Surrogate-model predictions

## film of LuIr2(100) [Fd-3m] on GeTe(100) [Fm-3m]
ML-predicted r2SCAN+rVV10 results
remark: this method failed a lab check: work of separation
work of separation: 2.7 J/m²

## film of W(100) [Im-3m] on InGaSb2(001) [P-4m2] [zincblende (100)]
ML-predicted r2SCAN+rVV10 results
remark: this method failed a lab check: work of separation
work of separation: 3.2 J/m²

## film of HfSi(001) [Pnma] on BaAu2O4(112) [I41/a]
ML-predicted r2SCAN+rVV10 results
remark: this method failed a lab check: work of separation
work of separation: 4.4 J/m²

## film of YB2(10-11) [P6/mmm] on Nb4N5(001) [I4/m]
ML-predicted r2SCAN+rVV10 results
work of separation: 2.5 J/m²

## film of SrPd2(110) [Fd-3m] on LaAlO3(01-12) [R-3c]
ML-predicted r2SCAN+rVV10 results
remark: this method failed a lab check: work of separation
work of separation: 1.5 J/m²

## film of Ho(10-10) [P63/mmc] on CaMg2As2(0001) [P-3m1]
ML-predicted r2SCAN+rVV10 results
remark: this method failed a lab check: work of separation
work of separation: 1.5 J/m²

## film of Mg(10-10) [P63/mmc] on MgF2(101) [P42/mnm]
ML-predicted r2SCAN+rVV10 results
remark: this method failed a lab check: work of separation
work of separation: 0.6 J/m²

## Ir(001) on HfO2(111) (baddeleyite structure)
ML-predicted r2SCAN+rVV10 results
remark: this method failed a lab check: a work of adhesion's change between two substrates
work of separation: 1.5 J/m²

## film of Zr2Si(001) [I4/mcm] on SiO2(001) [I-42d]
ML-predicted r2SCAN+rVV10 results
remark: this method failed a lab check: work of separation
work of separation: 3 J/m²

## film of MgAg(111) [Pm-3m] on Pt(111) [Fm-3m]
ML-predicted r2SCAN+rVV10 results
work of separation: 3.3 J/m²

## film of Ge(100) [Fd-3m] on Rb2O(110) [Fm-3m]
ML-predicted r2SCAN+rVV10 results
work of separation: 1.5 J/m²

## film of CuAl(001) [C2/m] on Re(10-11) [P63/mmc]
ML-predicted r2SCAN+rVV10 results
work of separation: 4.2 J/m²